Approximate values from a learned model for possibly hypothetical materials.

1. C$_{2}$Cl$_{2}$Zr$_{3}$ [P$\bar{3}$m1, trigonal]: ML-DFT (r2SCAN) (remark: without LO-TO splitting) ω$_{max}$(Γ) 597 cm^-1